# Properties predicted by machine learning for possibly hypothetical materials (not calculations)

With ML-DFT (r2SCAN), we obtain for CuMnBaGe2 (space group I-4m2, tetragonal) a compression modulus of 60 GPa.